formula & symmetry & case & functional & remark & result \\
\hline
ScS(100) contact to CaCO3(0001) & - & - & ML-r2SCAN+rVV10 with HSE06 band edges & this method failed a lab check & electron barrier 1.89 eV \\
interface of In0.6875Al0.3125As0.1875P0.8125 with Ga0.375In0.625P, pseudomorphic on In0.375Al0.625As(110) & - & - & ML-HSE06 + spin-orbit coupling & this method failed a lab check & hole barrier from the first layer into the second -0.11 eV \\
FeK2NaO3 & Cmme, orthorhombic & V_{O}^{×}, O-rich growth conditions & ML-r2SCAN+U & - & formation energy 4.68 eV \\
largely disordered Tl3Ti on amorphous HfO2 with 2 O/nm² between them & - & - & ML-r2SCAN meta-GGA & a learned potential made the glass & unrelaxed work of separation 2.10 J/m² \\
GdGeH & Pmm2, orthorhombic & - & ML-r2SCAN meta-GGA & - & bulk modulus 82 GPa \\
a-W0.67Co0.22B0.11 & - & - & ML-r2SCAN meta-GGA & a learned potential made the glass & formation energy 0.25 eV/atom \\
Cr5FrSe8 & C2/m, monoclinic & - & ML-r2SCAN meta-GGA & - & estimated band gap 0.51 eV \\
Fd-3m Lu2Ti2O7(100) on P63mc GaN(10-10) & - & - & ML-r2SCAN+rVV10 with HSE06 band edges & - & valence offset (film less substrate) -1.31 eV \\
I in Au at 600 K & - & - & ML-r2SCAN meta-GGA & - & free energy of segregation to grain boundaries -0.69 eV \\
Ir & Fm-3m, cubic & isolated S solute atom & ML-r2SCAN meta-GGA & - & heat of solution from its element 2.83 eV \\
Ta on SiGe(110) & - & - & ML-r2SCAN meta-GGA & - & interface energy 0.37 J/m² \\
B2Ir5Mg2Sc & P4/mbm, tetragonal & - & ML-r2SCAN meta-GGA & - & estimated band gap 0.00 eV \\
InSb(110) with a HoAuSn(110) overlayer & - & - & ML-r2SCAN+rVV10 with HSE06 band edges & 4f levels left out & valence offset (film less substrate) 0.67 eV \\
BrCl5Fr2 & P-6m2, hexagonal & - & ML-r2SCAN meta-GGA & - & bulk modulus 10.1 GPa \\
B4CaLu6O16 & P-3, trigonal & - & ML-r2SCAN meta-GGA & - & electronic permittivity by r2SCAN 3.48 \\
FeH6Te & Immm, orthorhombic & V_{Fe}^{×}, Fe-rich growth conditions & ML-r2SCAN+U & - & formation energy 1.08 eV \\
Cu3Ho4In2Ni2Pd & P-6c2, hexagonal & (0001)-oriented surface & ML-r2SCAN meta-GGA & - & surface energy 1.40 J/m² \\
melt-quenched amorphous Hf0.52Si0.3Ca0.18O1.82 & - & - & ML-r2SCAN+rVV10 & a learned potential made the glass & density 6.17 g/cm³ \\
NdPt2(110) contact to CuScO2(10-10) & - & - & ML-r2SCAN+rVV10 with HSE06 band edges & this method failed a lab check; 4f levels left out & electron barrier 1.68 eV \\
Rb7Te4Tl & R-3m, rhombohedral & - & ML-r2SCAN and r2SCAN+rVV10 & - & static dielectric constant 7.3 \\
interface of GaP0.3125As0.6875 with Ge, pseudomorphic on Ge(001) & - & - & ML-HSE06 + spin-orbit coupling & this method failed a lab check & electron barrier from the first layer into the second -0.12 eV \\
B2Co2Zn & I4/mmm, tetragonal & - & ML-r2SCAN meta-GGA & - & estimated band gap 0.00 eV \\
Cr3ErO13V2W & Ima2, orthorhombic & - & ML-r2SCAN+U & without LO-TO splitting & highest zone-center phonon 835 cm⁻¹ \\
AsGa2Pd8 & C2/m, monoclinic & - & ML-r2SCAN meta-GGA & - & plasma frequency 4.48 eV \\